| Crystal | Symmetry | Functional | Result |
|---|---|---|---|
| tetragonal Zr₃Se₂ (001) surface | I4/mmm | ML-RPBE | ΔE_H (RPBE) 0.79 eV |
| orthorhombic CeCuGe₂ (131) surface | Cmcm | ML-RPBE | energy of adsorption of CO (GGA-RPBE) -0.70 eV |